Neither calculated nor measured, every value below is a machine-learned model's estimate of what the named method would find. Some random noise has been added.

The work of separation (relaxed separated slabs minus the joined interface, per unit area, with the impurity on its preferred side) obtained with ML-r2SCAN for MgO(001) (rock salt structure) covered first with a sheet density of 4.7e14 C atoms per cm² and then with Bi(0001) (remark: not checked against measurements) is about 0.2 J/m².
Modelling a film of Au(001) on rock salt-type NaF(001) with 10.5 atoms/nm² of H at the interface (remark: this method failed a lab check: a work of adhesion's change between two substrates) with ML-r2SCAN+rVV10, one finds that the relaxed separation energy per unit area is 0.38 J/m2.
The value we adopt for the ML-r2SCAN relaxed work of separation (impurity left on the energetically preferred surface) of the CuAu(101)/lithiophosphate-type Li3PO4(110) junction incorporating 9.1 atoms/nm² of Cl (remark: not checked against measurements) is 0.1 J/m².
ML-r2SCAN puts the relaxed separation work (lower of the values for leaving the impurity on the film or on the substrate) for a film of Cu(111) on CaO(001) (rock salt structure) with N at a coverage of 1/2 ML at the interface (remark: not checked against measurements) at 0.0 J/m².
With ML-r2SCAN, the work of adhesion (energy per area to part the interface into relaxed surfaces, leaving the impurity where the energy is lower) for the interface between Au(001) and V-ended VB2(0001) (aluminium diboride structure) containing C at a coverage of 0.18 ML (remark: not checked against measurements) is 3.03 J/m².
The ML-r2SCAN data give the interfacial work of separation (both surfaces relaxed, impurity retained by the one that binds it more strongly) for a film of TiN(001) on ζ-Fe2N-type V2C(110) with S at an areal density of 6.4 nm^-2 at the interface (remark: not checked against measurements) as about 0.5 J/m².
Note that the ML-r2SCAN work of adhesion (energy per area to part the interface into relaxed surfaces, leaving the impurity where the energy is lower) for Zn(0001) in contact with LiGaO2(100) (β-NaFeO2 structure) across an interface containing 0.87 ML of Mn (remark: not checked against measurements) is about 2.6 J/m².
For a film of Pd(111) on β-silicon nitride-type Si3N4(10-10) with 9.1 atoms of F per square nanometre at the interface (remark: this method failed its lab check), the ML-r2SCAN+rVV10 relaxed separation energy per unit area is 0.5 J/m².
For the Pt(111)/delafossite-type PtCoO2(01-12) boundary decorated with Si at an areal density of 1.9 nm^-2 (remark: not checked against measurements), the relaxed separation energy per unit area at the ML-r2SCAN level of theory is 1.46 J/m².
